Machine-learning estimates, not calculations

zinc-blende boron monoarsenide, migration of the Cr interstitial, q = +1 / estimated r2SCAN meta-GGA / migration barrier 2.12 eV
rutile tin(IV) oxide, complex formed by a Zn dopant on a Sn site and a Sr dopant on a Sn site (Zn$_{\mathrm{Sn}}$–Sr$_{\mathrm{Sn}}$) / ML-estimated HSE06 hybrid DFT / association energy for Sr$_{\mathrm{Sn}}$′′ + Zn$_{\mathrm{Sn}}$′′ -> (Sr$_{\mathrm{Sn}}$–Zn$_{\mathrm{Sn}}$)′′′′ (isolated defects minus complex) -1.36 eV
hexagonal lanthanum(III) oxide, complex formed by the F interstitial and a C dopant on an O site (F$_{\mathrm{i}}$–C$_{\mathrm{O}}$) / ML-HSE06 hybrid DFT / association energy for C$_{\mathrm{O}}^{••}$ + F$_{\mathrm{i}}$′ -> (C$_{\mathrm{O}}$–F$_{\mathrm{i}}$)$^{•}$ (isolated defects minus complex) 1.43 eV
3C-carborundum, migration of the P interstitial, q = +2 / ML-estimated r2SCAN meta-GGA / migration barrier 2.19 eV
alpha-quartz silicon(IV) oxide (space group #154), complex formed by the O self-interstitial and a C dopant on an O site (O$_{\mathrm{i}}$–C$_{\mathrm{O}}$) / surrogate HSE06 hybrid DFT / association energy for C$_{\mathrm{O}}^{×}$ + O$_{\mathrm{i}}$′′ -> (C$_{\mathrm{O}}$–O$_{\mathrm{i}}$)′′ (isolated defects minus complex) 1.39 eV
germanium, migration of the Mn interstitial, q = 0 / estimated r2SCAN meta-GGA / migration barrier 0.32 eV
α-tin(II) oxide, complex formed by the Fe interstitial and antisite O on the Sn sublattice (Fe$_{\mathrm{i}}$–O$_{\mathrm{Sn}}$) / ML-estimated HSE06 hybrid DFT (remark: shallow levels aren't counted) / (+2/+1) level's depth below the conduction band minimum 0.13 eV
YF3 (space group Pnma), Lu migration by the interstitial mechanism, orthorhombic, charge +3 / ML-r2SCAN meta-GGA / migration barrier 2.13 eV
zinc-blende SiGe (space group #216), complex formed by a Si monovacancy and a C dopant on a Ge site (V$_{\mathrm{Si}}$–C$_{\mathrm{Ge}}$), ordered alloy / ML-estimated HSE06 hybrid DFT (remark: shallow levels aren't counted) / (−1/−2) level relative to the valence band maximum 0.76 eV
hexagonal boron nitride, complex formed by a Ti dopant on a B site and a Si dopant on a B site (Ti$_{\mathrm{B}}$–Si$_{\mathrm{B}}$) / ML-estimated HSE06 hybrid DFT / association energy for Si$_{\mathrm{B}}^{•}$ + Ti$_{\mathrm{B}}^{×}$ -> (Si$_{\mathrm{B}}$–Ti$_{\mathrm{B}}$)$^{•}$ (isolated defects minus complex) 0.5 eV
sapphire (aluminium oxide), complex formed by a Hf dopant on an Al site and a Ca dopant on an Al site (Hf$_{\mathrm{Al}}$–Ca$_{\mathrm{Al}}$) / ML-estimated HSE06 hybrid DFT / association energy for Ca$_{\mathrm{Al}}^{×}$ + Hf$_{\mathrm{Al}}^{•}$ -> (Ca$_{\mathrm{Al}}$–Hf$_{\mathrm{Al}}$)$^{•}$ (isolated defects minus complex) 0.4 eV
rutile germanium oxide, migration of the Cd interstitial, q = +2 / estimated HSE06 hybrid DFT / migration barrier 0.33 eV
2H-molybdenum(IV) sulfide, complex formed by a C dopant on a S site and an As dopant on a S site (C$_{\mathrm{S}}$–As$_{\mathrm{S}}$) / ML-predicted HSE06 hybrid DFT / association energy for As$_{\mathrm{S}}$′ + C$_{\mathrm{S}}$′ -> (As$_{\mathrm{S}}$–C$_{\mathrm{S}}$)′′ (isolated defects minus complex) -0.04 eV
rutile (titanium(IV) oxide), complex formed by a Nb dopant on a Ti site and an As dopant on an O site (Nb$_{\mathrm{Ti}}$–As$_{\mathrm{O}}$) / surrogate HSE06 hybrid DFT / association energy for Fermi level at the host's own trapped hole's level (isolated defects minus complex) -0.1 eV
aluminium nitride, complex formed by an Y dopant on an Al site and an As dopant on a N site (Y$_{\mathrm{Al}}$–As$_{\mathrm{N}}$) / ML-estimated HSE06 hybrid DFT / association energy for As$_{\mathrm{N}}^{×}$ + Y$_{\mathrm{Al}}^{×}$ -> (As$_{\mathrm{N}}$–Y$_{\mathrm{Al}}$)$^{×}$ (isolated defects minus complex) -0.19 eV
gallium monoarsenide, complex formed by an As monovacancy and an Ag dopant on a Ga site (V$_{\mathrm{As}}$–Ag$_{\mathrm{Ga}}$) / ML-predicted HSE06 hybrid DFT / association energy for Ag$_{\mathrm{Ga}}$′′ + V$_{\mathrm{As}}$′ -> (Ag$_{\mathrm{Ga}}$–V$_{\mathrm{As}}$)′′′ (isolated defects minus complex) 0.52 eV